# Output of a DFT surrogate for materials that may not exist

[ML-r2SCAN meta-GGA] Y4CH3 [No. 166]: formation energy from the elements = -0.57 eV per atom
[ML-HSE06 hybrid DFT] MnTi23O48 [No. 8]: predicted energy band gap = 3.46 eV